NaY2TiO5Cl (P4/nmm), O migration by the vacancy mechanism, charge: -2, path: the easiest; ML-r2SCAN on a learned potential's paths; migration barrier 0.54 eV
H₁₄Mn₂O₉ (P-3), vacancy-mediated H self-diffusion, ion charge: 1, path: the easiest; ML-r2SCAN+U on a learned potential's paths; migration barrier 0.53 eV
Zn₄OS₃ (P-43m), Znᵢ migration, ion charge: 2, path: the easiest; ML-r2SCAN+rVV10 on a learned potential's paths; migration barrier 0.60 eV
As₃C₅N₂ (F-43m), vacancy-mediated C self-diffusion, ion charge: 3, path: the easiest; ML-r2SCAN on a learned potential's paths; migration barrier 1.49 eV
MgNp₆Hg₂O₁₇ (magnesium neptunium mercury oxide) (I4₁/amd), Hgᵢ migration, ion charge: 1, path: the easiest; ML-r2SCAN on a learned potential's paths; migration barrier 0.52 eV
Sr2TmRuO6 (P21/c), Tm migration by the vacancy mechanism, charge: 2, path: the easiest; ML-r2SCAN on a learned potential's paths; migration barrier 3.08 eV
Ge₄Se₃ (R-3m), Geᵢ migration, path: the easiest; ML-r2SCAN+rVV10 on a learned potential's paths; migration barrier 0.38 eV
Y₄TlS₂ (yttrium thallium sulfide) (Cmcm), Sᵢ migration, path: the easiest; ML-HSE06 on a learned potential's paths; migration barrier 1.36 eV
Mn-Fe compound MnFe₇ (Fm-3m), Feᵢ migration, path: the easiest; ML-r2SCAN on a learned potential's paths; migration barrier 0.25 eV
Sr₆Lu₄HfO₁₃ (strontium lutetium hafnium oxide) (P-3m1), Srᵢ migration, ion charge: 2, path: the easiest; ML-r2SCAN on a learned potential's paths; migration barrier 1.04 eV
Y-Ti compound YTi (Cmcm), Tiᵢ migration, path: the easiest; ML-r2SCAN on a learned potential's paths; migration barrier 0.41 eV
Nb₅GaSi₆ (niobium gallium silicide) (P6₃/mcm), vacancy-mediated Nb self-diffusion, path: the easiest; ML-r2SCAN on a learned potential's paths; migration barrier 2.89 eV